Surrogate-model predictions

Crystal; Space group; Case; Method; Remark; Result
polar orthorhombic HfO2; No. 29; P–Mo defect pair (PHf–MoHf); surrogate HSE; shallow levels aren't counted; transition level above valence band (-1/-2) 4.63 eV
β-N4Si3; -; complex of a vanadium interstitial and a Sn atom occupying a Si lattice site; surrogate HSE; -; binding energy (positive if they attract) (Sn_Si(-2) + vanadium_i(0) → Sn_Si–vanadium_i(-2)) 1.06 eV
m-O2Zr; -; O–As defect pair (O_i–As_Zr); surrogate HSE; -; binding energy (positive if they attract) (As_Zr(+1) + O_i(-2) → As_Zr–O_i(-1)) 0.88 eV
wurtzite GaN; P63mc; As on Ga's site next to Ca on Ga's site; surrogate HSE; shallow levels aren't counted; transition level above valence band (+1/-1) 2.94 eV
3C-CSi; No. 216; As diffusing interstitially, q=0; ML-predicted r²SCAN; -; migration barrier 1.74 eV
alpha-Al2O3; -; Cu–Cd defect pair (Cu_i–Cd_Al); ML-estimated HSE; shallow levels aren't counted; transition level above valence band (+2/+1) 1.12 eV
diamond cubic Si; -; P–C defect pair (PSi–CSi); ML-HSE; -; binding energy (positive if they attract) (between neutral defects) -0.09 eV